# Properties predicted by machine learning for known or invented materials (not first-principles results)

crystal; symmetry; theory; modulus of rigidity [GPa]
trigonal Cd2Cu2Sr3As4; P-3m1; ML-DFT-r2SCAN; 38.5
cubic ZnRuCoMn; F-43m; ML-DFT-r2SCAN; 80
Cr7ThTiSn8As7O48; C2; ML-r2SCAN+U; 116
hexagonal Ir3PuB2; P6/mmm; ML-DFT-r2SCAN; 144
monoclinic Sn16Cu47Ir; Cm; ML-DFT-r2SCAN; 45.9
Dy4InGa3O12; Ia-3; ML-DFT-r2SCAN; 76
orthorhombic Bi2GaLiAs2Se2; Pmc2_1; ML-DFT-r2SCAN; 18.0
orthorhombic Fe2V7Mn2C4; C222_1; ML-DFT-r2SCAN; 119
hexagonal PrPZnAl3; P-6m2; ML-DFT-r2SCAN; 42.9
hexagonal CoLa3Si4; P-62c; ML-DFT-r2SCAN; 48.9
tetragonal InBeIr2; I-4; ML-DFT-PBEsol; 77
monoclinic MnCu2SiTe2Se2; C2; ML-r2SCAN+rVV10; 23.8